# Approximate values from a learned model for possibly hypothetical materials (not calculations)

* Nb₃Hf deposited on a-SiO₂: ML-r²SCAN (remark: a learned potential made the glass; this method failed a lab check) effective work function 3.85 eV
* two-layer NbSeTe: ML-r2SCAN+rVV10 (remark: this method failed a lab check) work of separation 0.395 J/m²
* PtCo2 (P21/m): ML-r²SCAN formation energy -0.06 eV/atom
* SnInO(BO₃) (No. 62): ML-r²SCAN (remark: without LO-TO splitting) highest zone-center phonon 1320 cm-1